crystal & symmetry & case & theory & remark & result \\
\hline
Bi2GeTe4 & R-3m & - & ML-r2SCAN+rVV10 & - & average lattice thermal conductivity κ_L at 300 K without isotope scattering (Boltzmann transport equation, r2SCAN) 1.19 W/m-K \\
AsNa12Rb2Se9 & C2 & temperature: 300 & ML-r²SCAN & - & average lattice thermal conductivity κ_L at 300 K without isotope scattering (Boltzmann transport equation, r2SCAN) 0.55 W/m-K \\
BiGeIn & I41md & - & ML-r2SCAN+rVV10, from the Fermi surface & - & direction-averaged plasma frequency 1.44 eV \\
VNi2/diamond(001) & - & - & ML-r2SCAN with HSE06 band edges & this method failed a lab check & Schottky barrier height for electrons 4.07 eV \\
V3B2 on CdTe(001) & - & - & ML-r²SCAN & - & interface energy E_int 1.75 J/m^2 \\
Rh2Si/ZnO(0001) & - & - & ML-r2SCAN with HSE06 band edges & this method failed a lab check & Schottky barrier height for electrons -0.45 eV \\
(001)-oriented AlMgScSe4 surface & P2/m & - & ML-r2SCAN+rVV10 & - & surface energy γ 0.24 J/m^2 \\
CdGaPSe & R3m & vacancy-mediated cadmium self-diffusion, ion charge: 2, path: the easiest & ML-HSE06 on a learned potential's paths & - & migration barrier 0.78 eV \\